- ordered Al₀.₅In₃Ga₀.₅Ge₃Se₉ (Pmn2₁): ML-r2SCAN and r2SCAN+rVV10 static permittivity 17.4
- Ra₂SrTeO₆ (R3̄), at 300 K: ML-DFT (r2SCAN) isotopically pure lattice thermal conductivity 1.00 W/(m K)
- amorphous Zr53Al47 oxynitride with 50% N: ML-r2SCAN+rVV10 (remark: a learned potential made the glass) Young's modulus 158 GPa
- YSc₄Ag₅ (P4/mmm): ML-DFT (r2SCAN) phonon-limited resistivity at 300 K 23.0 μΩ cm
- K₃SbSe₄ (R3c): ML-DFT (r2SCAN) electronic permittivity by r2SCAN 4.31
- Sc₃Pd₄Zn₄ (Immm): ML-DFT (r2SCAN) plasma frequency 4.07 eV
- MgAsS (P213): ML-DFT (r2SCAN) hole mass 1.42 m_e
- BaCaF4 (Cmc21), F vacancy: ML-DD-RSH-CAM (remark: further charges may be stable) transition level above valence band (0/-1) 9.34 eV
- (110) La₆UN₈ surface (Fm3̄m), from the bulk band edges: ML-hybrid DFT (HSE06) ionization energy 2.73 eV
- (201̄) TlLiZnSiSe₄ surface (C2/c): ML-r2SCAN+rVV10 surface energy 0.31 J/m2
- ordered Mg₀.₈Cd₀.₂S (R3m): ML-hybrid DFT (HSE06) energy of formation -1.41 eV/atom
- Mo(110) on top of W₅Si₃(101): ML-r2SCAN+rVV10 (remark: this method failed a lab check) work of separation 4.89 J/m²
- PdCuAl₃ (Cmcm): ML-DFT (r2SCAN) shear modulus 66 GPa
- Ba₀.₅Sr₀.₅Zr₀.₂₅Sn₀.₇₅O₃/BiLuO₃ heterostructure on SrTiO₃(001): an ML model of a dielectric-dependent hybrid+SOC (remark: this method failed a lab check) hole barrier from the first layer into the second -1.83 eV
- BiCoS (P213): ML-DFT (r2SCAN) bulk modulus 109 GPa
- ordered In₀.₅Ga₀.₂₅Al₀.₂₅P (I4̄2m), V(P): ML-DD-RSH-CAM (remark: further charges may be stable) transition level above valence band (+1/0) 1.41 eV
- CoSn₂/CdTe(001): ML-DFT (r2SCAN) interface energy 0.51 J/m²
- Ba₆AuP₂N (P2₁/c): ML-r2SCAN+rVV10 energy of formation -0.91 eV/atom
- Zn(0001) on top of Ca-terminated CaSnO₃(010): ML-r2SCAN+rVV10 (remark: this method failed a lab check) work of separation 0.77 J/m²
- Mg2GeO4 (Pnma), Li on Mg's site, in the growth that favours it most: ML-r2SCAN with HSE06 band edges (remark: further charges may be stable) formation energy with Fermi level in mid gap 0.70 eV
- CsAlF₄ (P2₁/m): ML-DFT (r2SCAN) hole mass 8.4 m_e
- K₂HPAl₄·6H₂O (Cc): ML-DFT (r2SCAN) (remark: without LO-TO splitting) top optical phonon 3421 cm-1
- (213̄1) YMnGa surface (P6̄2m): ML-BEEF-vdW, on RPBE's structures adsorption energy of O by BEEF-vdW -2.72 eV
- TeOCl2 (C2), neutral O vacancy, O-rich: ML-r2SCAN+rVV10 defect formation energy 2.29 eV